Rough figures, taken from calculations and perturbed at random.

With exchange and correlation described by approximate HSE06, the interfacial segregation energy relative to bulk Si<sub>0.75</sub>Ge<sub>0.25</sub> for the Si<sub>0.75</sub>Ge<sub>0.25</sub>/Si(001) heterojunction with In on an interfacial Ge or Si site (areal density 1.69 × 10¹⁴ cm⁻²) (remark: the alloy is an ordered stand-in) is about 0.0 eV.
Q: What is the approximate r2SCAN interfacial segregation energy relative to bulk Si<sub>0.75</sub>Ge<sub>0.25</sub> for substitutional Sn on Ge or Si sites at the Si/Si<sub>0.75</sub>Ge<sub>0.25</sub>(001) heterointerface (areal density 1.66 × 10¹⁴ cm⁻²) (remark: the alloy is an ordered stand-in)? A: -0.01 eV.
Approximate r2SCAN | phosphorus occupying Ge or Si lattice sites at the interface of germanium on (110)-oriented silicon (areal density 1.59 × 10¹⁴ cm⁻²) | E(impurity at interface) − E(impurity in bulk Si) | about 0.07 eV
Result for interfacial N occupying As or P lattice sites in the In<sub>0.5</sub>Ga<sub>0.5</sub>P/GaAs(001) heterostructure (areal density 1.56 × 10¹⁴ cm⁻²), approximate r2SCAN level, interfacial segregation energy relative to bulk In<sub>0.5</sub>Ga<sub>0.5</sub>P: 0.03 eV.
Method: approximate r2SCAN; property: interfacial segregation energy relative to bulk In<sub>0.25</sub>Ga<sub>0.75</sub>N; structure: Cl as an interstitial at the interface of In0.25Ga0.75N on GaN(0001) (2.85×10¹⁴ per cm²); value: about -0.34 eV.
The value we adopt for the approximate r2SCAN interfacial segregation energy relative to bulk Si<sub>0.5</sub>Ge<sub>0.5</sub> of the Si<sub>0.5</sub>Ge<sub>0.5</sub>/Si(110) heterojunction with C on an interfacial Ge or Si site (areal density 1.19 × 10¹⁴ cm⁻²) (remark: the alloy is an ordered stand-in) is about -0.25 eV.
Density functional theory with approximate r2SCAN puts the interfacial segregation energy relative to bulk In<sub>0.5</sub>Al<sub>0.5</sub>As for the chlorine interstitial at the interface between In<sub>0.5</sub>Al<sub>0.5</sub>As and the InP(001) substrate (areal density 1.43 × 10¹⁴ cm⁻²) (remark: a nearly equal site gives another shift) at 0.1 eV.
Next is Li as an interstitial at the interface of GaAs on Ge(110) (1.46×10¹⁴ per cm²), where approximate r2SCAN puts the E(impurity at interface) − E(impurity in bulk Ge) at about 0.0 eV.
Method: approximate r2SCAN; property: E(impurity at interface) − E(impurity in bulk Si); structure: the Si<sub>0.75</sub>Ge<sub>0.25</sub>/Si(001) heterojunction with N on an interfacial Ge or Si site (areal density 0.84 × 10¹⁴ cm⁻²) (remark: another sort of site lies lower; the alloy is an ordered stand-in; a nearly equal site gives another shift); value: -0.2 eV.
For a system consisting of substitutional Fe on the Al, Ga or In site at the In<sub>0.5</sub>Al<sub>0.5</sub>P/In<sub>0.5</sub>Ga<sub>0.5</sub>P(001) heterointerface (areal density 1.55 × 10¹⁴ cm⁻²), the approximate HSE06 interfacial segregation energy relative to bulk In<sub>0.5</sub>Al<sub>0.5</sub>P is -0.1 eV.
The approximate r2SCAN value of the interfacial segregation energy relative to bulk GaAs for In in place of Al or Ga at the interface of Al0.5Ga0.5As on GaAs(001) (1.56×10¹⁴ per cm²) is -0.01 eV.
